Estimated by a model fitted to DFT

{"formula": "TiO2(101) (P42/mnm) with a Fe4N(111) overlayer", "xc": "estimated r2SCAN+rVV10", "remark": "this method failed a lab check: work of separation", "work of separation [J/m²]": 2.64}
{"formula": "Ni2Ge(101) with a LaMg(110) overlayer", "xc": "estimated r2SCAN+rVV10", "work of separation [J/m²]": 2.76}